Properties predicted by machine learning for real and hypothetical materials (not simulated directly)

| crystal | space group | theory | hole-polaron binding energy Eb [meV] |
|---|---|---|---|
| FeGa7In8Ca8O32 | #28 | ML-r²SCAN | 296 |